Yb$_6$MnZnIn$_2$ (R-3, #148) by ML-DFT (r2SCAN) => ħω_p 1.87 eV